| compound | space group | case | theory | surface formation energy [J/m^2] |
|---|---|---|---|---|
| Sr2Sc2O5 | R-3m | (21-31) surface | ML-r2SCAN+rVV10 | 1.02 |